Machine-learning estimates, not calculations

## I4/mmm TaNi2(110) on P42/mnm RuO2(100)
surrogate r2SCAN+rVV10 results
ideal work of separation (W_sep): 3.96 J m⁻²

## cubic RbGeI3(100) on top of cubic CoCr2O4(100)
surrogate r2SCAN+rVV10 results
ideal work of separation (W_sep): 1.02 J m⁻²

## tetragonal Ti2N(110) on top of rhombohedral NaYS2(10-14)
surrogate r2SCAN+rVV10 results
remark: this method failed a lab check: work of separation
ideal work of separation (W_sep): 1.35 J m⁻²

## tetragonal MgSiAs2(001) on top of cubic MgAl2O4(100)
surrogate r2SCAN+rVV10 results
ideal work of separation (W_sep): 2.56 J m⁻²

## R-3m Bi(0001) on P63/mmc YSF(0001)
surrogate r2SCAN+rVV10 results
remark: this method failed a lab check: work of separation
ideal work of separation (W_sep): 0.29 J m⁻²

## tetragonal PbClF(001) on top of cubic SrO(100)
surrogate r2SCAN+rVV10 results
ideal work of separation (W_sep): 0.34 J m⁻²

## perovskite NdRhO3(100) on top of orthorhombic CaTiO3(001)
surrogate r2SCAN+rVV10 results
ideal work of separation (W_sep): 2.81 J m⁻²

## I4/mcm Ta2Ni(110) on Fd-3m MgCu2(111)
surrogate r2SCAN+rVV10 results
ideal work of separation (W_sep): 4.45 J m⁻²

## Cu(111) on BaF2(111) (fluorite structure)
surrogate r2SCAN+rVV10 results
remark: this method failed a lab check: a work of adhesion's change between two substrates
separation work: 0.46 J m⁻²

## tetragonal Ta2Ni(110) on top of thortveitite-type In2Si2O7(010)
surrogate r2SCAN+rVV10 results
remark: this method failed a lab check: work of separation
ideal work of separation (W_sep): 3.71 J m⁻²

## CsCl-type TmTl(111) on top of fcc Ag(111)
surrogate r2SCAN+rVV10 results
ideal work of separation (W_sep): 1.86 J m⁻²

## Cmcm KCuO2(110) on R-3 MgPSe3(0001)
surrogate r2SCAN+rVV10 results
ideal work of separation (W_sep): 0.22 J m⁻²

## fcc Al(100) on top of cubic SnTe(100)
surrogate r2SCAN+rVV10 results
remark: this method failed a lab check: work of separation
ideal work of separation (W_sep): 0.83 J m⁻²

## Fm-3m Pb(111) on P4/mcc NbTe4(111)
surrogate r2SCAN+rVV10 results
ideal work of separation (W_sep): 0.72 J m⁻²

## α-Pt2Si(100) on top of TiSi2(001) [Fddd]
surrogate r2SCAN+rVV10 results
ideal work of separation (W_sep): 3.39 J m⁻²

## tetragonal Zr2Ni(110) on top of tetragonal CoGa3(111)
surrogate r2SCAN+rVV10 results
ideal work of separation (W_sep): 3.6 J m⁻²

## rhombohedral Sb2Te3(0001) on top of orthorhombic ZnSb(001)
surrogate r2SCAN+rVV10 results
ideal work of separation (W_sep): 0.23 J m⁻²

## hexagonal TiB2(10-12) on top of orthorhombic Zn2SnO4(001) [spinel (100)]
surrogate r2SCAN+rVV10 results
remark: this method failed a lab check: work of separation
ideal work of separation (W_sep): 3.01 J m⁻²

## B2 PrMg(100) on top of tetragonal SrS2(100)
surrogate r2SCAN+rVV10 results
remark: this method failed a lab check: work of separation
ideal work of separation (W_sep): 2.75 J m⁻²

## P63/mmc Hf(10-11) on Pmmn RuB2(001)
surrogate r2SCAN+rVV10 results
ideal work of separation (W_sep): 5.18 J m⁻²

## Pm-3m PdCu3(110) on Cmcm FeAl6(100)
surrogate r2SCAN+rVV10 results
ideal work of separation (W_sep): 3.98 J m⁻²

## rutile RuO2(101) on top of NaTl-type LiGa(111)
surrogate r2SCAN+rVV10 results
ideal work of separation (W_sep): 2.04 J m⁻²

## cubic LiZn(110) on top of fcc Cu(111)
surrogate r2SCAN+rVV10 results
ideal work of separation (W_sep): 2.71 J m⁻²

## hexagonal Nb2GaC(0001) on top of rhombohedral MgPSe3(0001)
surrogate r2SCAN+rVV10 results
remark: this method failed a lab check: work of separation
ideal work of separation (W_sep): 3.52 J m⁻²